Estimates, from a fitted model

# ML-estimated formation energy [eV/atom]; ML-estimated Debye temperature Θ_D [K]
YbPWO7 is -2.84 381
RbB3 is -0.06 502
Cd3Ni is -0.05 227
AuI3 is -0.06 104
MnGd3H11 is -0.53 416
Ag3GaSbP is -0.09 181
ZnNa6Te3O13 is -1.69 402
Na4Si5O12 is -2.90 521
Pd3N is 0.08 273
TiRh2Ge is -0.84 344
Ni2PbS4 (#62) is -0.42 260
YPrO3 is -3.84 442
EuRbCs2Cl6 is -2.38 143
Li4GeO3 is -2.00 547
AlBrO is -2.54 321
AlP2 is -0.50 533
CuPO5H3 is -1.55 427
Er2WO6 is -3.28 407
K2CdTe3Mn is -0.86 146
PtFeO2 (#166) is -1.10 392
AlRb3H6 is -0.31 255
CuS3C is -0.04 247
Ag3Nb2YSeO12 is -1.85 334
Ni2Cu0.95Co0.05O is -0.49 346
RbSm4Hf4TaO17 is -3.66 421
DySI is -2.05 165
CrZr2CeYbO9 is -3.51 468
Si3Al4 is -0.04 502
AlS2Au is -0.82 243
GaInZnS4 is -0.90 289
Na10NdGa2RhO11 is -1.94 407
CuMgCa6Ge3S14 is -1.51 329